However they are worded, all statements below give machine-learned estimates of the named method's results, not calculations or measurements. Some random noise has been added.

Estimated r2SCAN puts the segregation energy (best interface site versus semiconductor bulk, negative values favour pile-up) for the Na interstitial where YGa6 meets Si(001) (remark: an idealized interface) at -2.0 eV.
The estimated HSE06 value of the sequential binding energy (energy with which the preformed neutral cluster holds one further neutral interstitial) for a single Al interstitial bound to the vacancy-dopant cluster N2V in Ge is 4.7 eV.
The value we adopt for the estimated HSE06 binding energy (energy released when two neutral defects form a neutral pair) of the Zn-on-Hf substitution next to an empty O lattice site in Hf0.5Zr0.5O2 in hafnia's polar orthorhombic form, with Hf and Zr in alternate (001) planes is 5.84 eV.
For CoAl(110) bonded to Mo-ended A15-type Mo3Si(001) with Cl at 10.5 atoms per nm² in between (remark: this method has passed no lab check, and failed one on pairs that react), the work of separation (relaxed separated slabs minus the joined interface, per unit area, with the impurity on its preferred side) expected from estimated r2SCAN+rVV10 is 1.05 J/m2.
The work of separation obtained with estimated r2SCAN for Cr(110) deposited over B at a coverage of 0.83 ML on MgO(001) (rock salt structure) (remark: not checked against measurements) is about 0.8 J/m2.
The neutral-pair binding energy (positive when the pair is more stable than its separate neutral parts) that estimated HSE06 assigns to a single Ba atom replacing Si with a single Ag atom replacing Ge as its nearest neighbour in SiGe, ordered as zinc blende (the real alloy is random) is 1.7 eV.
System: an interstitial Fe atom at the junction of Ta and Si(110) (remark: an idealized interface); functional: estimated r2SCAN; interface segregation energy: -2.7 eV.
Property: pair binding energy; system: the nearest-neighbour pair of B occupying one Ga site and Hf on the Ga sublattice in GaP (F-43m) (remark: all defects neutral); estimated HSE06 value: 0.5 eV.
Estimated r2SCAN | one Ga atom in place of a host Si atom in the interfacial region of Nb/Si(001) (remark: an idealized interface) | bulk-to-interface segregation energy | about -1.2 eV
What does estimated HSE06 give for the pair binding energy (neutral charge states, negative if unbound) of the nearest-neighbour configuration of one Sr atom in place of a host Ga atom and an interstitial Co atom in InGaAs2 (P-4m2)? 1.74 eV.
The neutral binding energy (referenced to the two isolated neutral defects, positive if pairing is favoured) for substitutional Fe as a nearest neighbour of one Co atom in an interstitial position in silicon, according to estimated HSE06, is 1.83 eV.
